Surrogate-model predictions

{"compound": "Hf5Ge3(10-10)/K2Se(110) interface", "method": "ML-predicted r2SCAN+rVV10", "remark": "this method failed a lab check: work of separation", "work of separation [J/m²]": 1.19}
{"compound": "Sr2Ta2O7(010)/trigonal Si3N4(10-10) interface", "method": "ML-predicted r2SCAN+rVV10", "work of separation [J/m²]": 2.08}
{"compound": "Co2FeAl(110)/tetragonal MoO2(101) interface", "method": "ML-predicted r2SCAN+rVV10", "work of separation [J/m²]": 2.24}
{"compound": "MgB2(10-11)/bcc W(110) interface", "method": "ML-predicted r2SCAN+rVV10", "work of separation [J/m²]": 4.4}
{"compound": "Pt2Ge(10-11)/β-W(110) interface", "method": "ML-predicted r2SCAN+rVV10", "work of separation [J/m²]": 4.66}
{"compound": "Pm-3m FeCo(110) on I4/mmm TiGa3(001)", "method": "ML-predicted r2SCAN+rVV10", "work of separation [J/m²]": 4.13}
{"compound": "HoHg(111)/CoGa3(111) interface", "method": "ML-predicted r2SCAN+rVV10", "work of separation [J/m²]": 2.67}
{"compound": "SrMg2As2(0001)/K2S(111) interface", "method": "ML-predicted r2SCAN+rVV10", "work of separation [J/m²]": 0.46}
{"compound": "interface between CuPd(110) and Li2O(110) (antifluorite structure)", "method": "ML-predicted r2SCAN+rVV10", "remark": "this method failed a lab check: a work of adhesion's change between two substrates", "work of separation [J/m²]": 1.37}
{"compound": "FeSn(0001)/Ti(10-11) interface", "method": "ML-predicted r2SCAN+rVV10", "work of separation [J/m²]": 4.07}
{"compound": "Ir(110)/KH(110) interface", "method": "ML-predicted r2SCAN+rVV10", "remark": "this method failed a lab check: work of separation", "work of separation [J/m²]": 2.03}
{"compound": "CoSi(110)/LuIr2(110) interface", "method": "ML-predicted r2SCAN+rVV10", "work of separation [J/m²]": 4.11}
{"compound": "LiBr(100)/ZnGa2Te4(001) interface", "method": "ML-predicted r2SCAN+rVV10", "work of separation [J/m²]": 0.27}
{"compound": "Cmcm Pd3S(001) on P63/mmc Ti3AlC2(0001)", "method": "ML-predicted r2SCAN+rVV10", "work of separation [J/m²]": 4.45}
{"compound": "NbGe2(0001)/MgGeAs2(110) interface", "method": "ML-predicted r2SCAN+rVV10", "remark": "this method failed a lab check: work of separation", "work of separation [J/m²]": 1.5}
{"compound": "NbGa3(001)/LuIr2(111) interface", "method": "ML-predicted r2SCAN+rVV10", "work of separation [J/m²]": 3.99}
{"compound": "rhombohedral LaAlO3(0001)/B6O(0001) interface", "method": "ML-predicted r2SCAN+rVV10", "work of separation [J/m²]": 2.56}
{"compound": "Pnma BaH2(001) on Fm-3m HoN(100)", "method": "ML-predicted r2SCAN+rVV10", "work of separation [J/m²]": 0.76}
{"compound": "SrBr2(100)/YCuO2(10-10) interface", "method": "ML-predicted r2SCAN+rVV10", "work of separation [J/m²]": 1.07}
{"compound": "NbAu2(10-10)/Ba3SnO(110) interface", "method": "ML-predicted r2SCAN+rVV10", "work of separation [J/m²]": 1.74}
{"compound": "YIr2(100)/Si(100) interface", "method": "ML-predicted r2SCAN+rVV10", "remark": "this method failed a lab check: work of separation", "work of separation [J/m²]": 4.83}
{"compound": "NiSb2(101)/Cu2SnTe3(010) interface", "method": "ML-predicted r2SCAN+rVV10", "work of separation [J/m²]": 0.77}
{"compound": "Nb3Pt(111)/TaTe2(20-1) interface", "method": "ML-predicted r2SCAN+rVV10", "work of separation [J/m²]": 2.5}
{"compound": "I4/mcm Cr5B3(101) on I4/mmm TiAl3(001)", "method": "ML-predicted r2SCAN+rVV10", "work of separation [J/m²]": 4.98}
{"compound": "ZnSe(100)/SnF4(001) interface", "method": "ML-predicted r2SCAN+rVV10", "work of separation [J/m²]": 0.5}
{"compound": "Li2S(110)/NbFeSb(110) interface", "method": "ML-predicted r2SCAN+rVV10", "work of separation [J/m²]": 1.44}
{"compound": "SrGa4(112)/TaB2(10-12) interface", "method": "ML-predicted r2SCAN+rVV10", "work of separation [J/m²]": 2.67}
{"compound": "Ti(0001)/LuIr2(111) interface", "method": "ML-predicted r2SCAN+rVV10", "work of separation [J/m²]": 5.59}
{"compound": "interface between Os(0001) and N-terminated Ti3AlN(111) (antiperovskite structure)", "method": "ML-predicted r2SCAN+rVV10", "remark": "this method has passed no lab check, and failed one on pairs that react", "work of separation [J/m²]": 4.54}
{"compound": "R-3m PdCoO2(01-15) on Pm-3m ErMg(110)", "method": "ML-predicted r2SCAN+rVV10", "work of separation [J/m²]": 4.35}
{"compound": "Nb(110)/Sc2Si2O7(010) interface", "method": "ML-predicted r2SCAN+rVV10", "remark": "this method failed a lab check: work of separation", "work of separation [J/m²]": 1.48}
{"compound": "P-3m1 Sb2Te(0001) on Im-3m K(110)", "method": "ML-predicted r2SCAN+rVV10", "work of separation [J/m²]": 0.79}